Rough figures, taken from calculations and perturbed at random.

The segregation energy E_seg from the GaP interior obtained with approximate r2SCAN for O as an interstitial at the interface of GaP on Si(001) (1.69×10¹⁴ per cm²) is about -1.58 eV.
In the approximate r2SCAN description of the Si₀.₇₅Ge₀.₂₅/Si(110) heterojunction with Bi on an interfacial Ge or Si site (1.19×10¹⁴ per cm²) (remark: the alloy is an ordered stand-in), the energy of segregation from the silicon interior to the interface is about 0.0 eV.
Approximate HSE06 | As in place of P at the interface of In0.5Al0.5P on In0.5Ga0.5P(001) (1.55×10¹⁴ per cm²) | segregation energy E_seg from the In₀.₅Ga₀.₅P interior | 0.0 eV
We consider sulfur substituted for nitrogen at the interface of In₀.₂₅Ga₀.₇₅N grown on GaN(0001) (2.85×10¹⁴ per cm²), for which the approximate HSE06 segregation energy E_seg from the GaN interior is -0.52 eV.
Density functional theory with approximate r2SCAN puts the segregation energy E_seg from the Si₀.₅Ge₀.₅ interior for Al in place of Ge or Si at the interface of Si0.5Ge0.5 on Si(111) (0.65×10¹⁴ per cm²) (remark: the alloy is an ordered stand-in) at about 0.11 eV.
Evaluating the segregation energy E_seg from the Al₀.₂₅Ga₀.₇₅N interior for phosphorus substituted for nitrogen at the interface of Al₀.₂₅Ga₀.₇₅N grown on GaN(0001) (2.85×10¹⁴ per cm²) with approximate r2SCAN gives -0.29 eV.
Our approximate HSE06 estimate of the energy of segregation from the silicon interior to the interface for the Si₀.₅Ge₀.₅/Si(001) heterojunction with P on an interfacial Ge or Si site (1.69×10¹⁴ per cm²) (remark: the alloy is an ordered stand-in) is about -0.02 eV.
For the Si₀.₅Ge₀.₅/Si(110) heterojunction with Na incorporated interstitially at the interface (0.6×10¹⁴ per cm²) (remark: the alloy is an ordered stand-in), approximate r2SCAN gives the segregation energy E_seg from the Si₀.₅Ge₀.₅ interior as about -0.06 eV.
In the approximate HSE06 description of bismuth substituted for nitrogen at the interface of AlN grown on GaN(0001) (2.85×10¹⁴ per cm²), the segregation energy E_seg from the GaN interior is about 0.02 eV.
